Every entry in this file is a machine-learned estimate of what the listed functional would return, not a calculated or measured result. Some random noise has been added.

Method: ML-estimated HSE06; property: Eb for neutral pair from neutral constituents (energy cost of separating the pair); structure: the antimony-zirconium pair (Sb_B–Zr_B) in zinc blende boron nitride; value: -0.2 eV.
For reference, the ML-estimated HSE06 pairing energy for neutral pair from neutral constituents (positive means attraction) for the Ge_{Sn}-F_{O} complex in α-SnO (No. 129) is about 0.2 eV.
ML-estimated HSE06 puts the binding energy (positive if they attract) (between neutral defects) for the P_Mg–Se_O center in rocksalt MgO at 0.6 eV.
We consider interstitial Cl next to interstitial Ru in ZrSiO4 (I41/amd), for which the ML-estimated HSE06 complex binding energy for neutral defects (energy released on pairing) is 4.4 eV.
For reference, the ML-estimated HSE06 pairing energy for neutral pair from neutral constituents (> 0 is attractive) for a pair made of tellurium-site nitrogen and zinc-site germanium in cubic ZnTe is 2.3 eV.
For the (V_Zn + Co_i) complex in cubic zinc selenide, the pair binding energy for neutral pair from neutral constituents (energy released on pairing) expected from ML-estimated HSE06 is about 4.12 eV.
What does ML-estimated HSE06 give for the E$_{b}$ for neutral defects (positive if bound) of a S substitutional on Te adjacent to a vanadium substitutional on Cd in zinc blende cadmium telluride (F$\bar{4}$3m)? 0.7 eV.
Using ML-estimated HSE06, we find that the complex binding energy (sum of the two neutral formation energies minus that of the neutral pair) for an adsorbed iron atom and the Ag_W substitutional defect in adjacent positions in the single-layer WS2 lattice is 4.7 eV.
The predicted association energy for neutral pair from neutral constituents (energy released on pairing) for a vacant Ga site next to a Be substitutional on Ga (Va<sub>Ga</sub>–Be<sub>Ga</sub>) in monoclinic InGaZnO<sub>4</sub> (P2/m, chemically ordered alloy), using ML-estimated HSE06, is about 0.2 eV.
As for the complex formed by a vacant O site and O-site Se in hexagonal lanthanum oxide (#164), the binding energy for neutral pair from neutral constituents (positive = bound) with ML-estimated HSE06 comes out at 0.58 eV.
ML-estimated HSE06 predicts the Eb for neutral defects (positive = bound) for the (Coᵢ–Bi_O) defect complex in sinoite (Si₂N₂O) to be about 4.2 eV.
The value we adopt for the ML-estimated HSE06 association energy (neutral defects, > 0 is attractive) of Al on Ga's site next to W on Ga's site in zinc-blende GaAs (F-43m) is 0.02 eV.
For the E_bind for neutral defects (> 0 is attractive) for a vacancy of O next to Fe on Si's site in ZrSiO4 (I41/amd), the ML-estimated HSE06 value is about 3.94 eV.
